ML estimates:

ML-r²SCAN run on TiV₄Mo₃ in P4/mmm, tetragonal finished: bulk modulus = 199 GPa
ML-r²SCAN run on amorphous (La₂O₃)₀.₃₆₆(Al₂O₃)₀.₃₁₂(SiO₂)₀.₂₁₄(Ta₂O₅)₀.₁₀₇ (remark: a learned potential made the glass) finished: formation energy = -3.37 eV/atom